ML-HSE predicts that monoclinic Ag2 F5 Rb1 (C2/c) has a predicted electronic band gap of 1.75 eV.
ML-HSE gives orthorhombic Ga2 Mo1 O10 Se2 (Pnma) a predicted electronic band gap of 4.76 eV.
ML-HSE predicts that trigonal ordered Hg0.2Cd0.8Se (P3m1) has a predicted electronic band gap of 0.94 eV.
ML-G0W0 with spin-orbit coupling predicts that orthorhombic F25 Li2 Mg22 N7 (Pmm2) has a predicted electronic band gap of 5.81 eV.